Surrogate-model predictions

Formula	Symmetry	System	Theory	Result
wurtzite gallium mononitride	P6$_{3}$mc	Hf substitutional on Ga paired with a native Ga interstitial	estimated HSE06 hybrid DFT	binding energy (positive if they attract) (Fermi level at mid-gap) -0.89 eV
baddeleyite (zirconium(IV) oxide)	-	C substitutional on Zr paired with a Ca substitutional on Zr	estimated HSE06 hybrid DFT	binding energy (positive if they attract) (C_Zr(+1) + Ca_Zr(0) → C_Zr–Ca_Zr(+1)) 1.42 eV